Output of a DFT surrogate for real and hypothetical materials:

When Ag3TaTe2S2 [P1, triclinic] is calculated with ML-r²SCAN and r²SCAN+rVV10, the optical permittivity ε_opt is 6.55.
We ran ML-r²SCAN and r²SCAN+rVV10 on HfGeS4 [Cmc21] and found that its optical permittivity ε_opt is 7.29.
When Ru2S3O12 [P2_1/c, monoclinic] is calculated with ML-DFT-HSE06, the optical permittivity ε_opt is 3.42.
When Li2CaGeO4 [P-31m, trigonal] is calculated with ML-DFT-r2SCAN, the clamped-ion permittivity ε∞ computed with the r2SCAN functional is 3.01.